Machine-learning estimates for known or invented materials:

ML-r2SCAN run on Ga4CuPd3Sr2 (space group P-4m2, tetragonal) finished: smallest intraband plasma frequency = 3.86 eV